# Approximate values from a learned model (not first-principles results)

ML-r2SCAN+rVV10 predicts that BS3 in bilayer form (remark: this method failed a lab check) has a reversible work of separation per unit interface area of 0.242 J/m2. ML-r2SCAN+rVV10 gives SnPS3 in bilayer form (remark: this method failed a lab check) a reversible work of separation per unit interface area of 0.241 J/m2. ML-r2SCAN+rVV10 predicts that bilayer Mn(OH)2 (remark: this method failed a lab check) has a reversible work of separation per unit interface area of 0.568 J/m2. ML-r2SCAN+rVV10 predicts that PbAs2Se4 in bilayer form (remark: this method failed a lab check) has a reversible work of separation per unit interface area of 0.323 J/m2. ML-r2SCAN+rVV10 gives LiClO2 in bilayer form (remark: this method failed a lab check) a reversible work of separation per unit interface area of 0.285 J/m2. ML-r2SCAN+rVV10 predicts that BiTe3 in bilayer form (remark: this method failed a lab check) has a reversible work of separation per unit interface area of 0.373 J/m2. ML-r2SCAN+rVV10 predicts that FeBr3 in bilayer form (remark: this method failed a lab check) has a reversible work of separation per unit interface area of 0.202 J/m2. ML-r2SCAN+rVV10 gives HgTiSe3 in bilayer form (remark: this method failed a lab check) a reversible work of separation per unit interface area of 0.330 J/m2.